Estimates for ideal, clean interfaces

estimated r2SCAN+rVV10 predicts that YVO<sub>4</sub>(100) [I4<sub>1</sub>/amd] on a HfS<sub>2</sub>(0001) [P-3m1] substrate has a work of separation of 0.34 J/m².
estimated r2SCAN+rVV10 gives NbGe<sub>2</sub>(0001) [P6<sub>2</sub>22] on a NbAs<sub>2</sub>(10-1) [C2/m] substrate a work of separation of 1.91 J/m².
estimated r2SCAN+rVV10 predicts that Pd<sub>7</sub>Se<sub>4</sub>(010) [P2<sub>1</sub>2<sub>1</sub>2] on a Ba<sub>2</sub>OTe(001) [P4/nmm] substrate (remark: this method failed a lab check: work of separation) has a work of separation of 1.01 J/m².
estimated r2SCAN+rVV10 gives FePd(101) [P4/mmm] on a CuRhO<sub>2</sub>(11-20) [R-3m] substrate (remark: this method failed a lab check: work of separation) a work of separation of 2.62 J/m².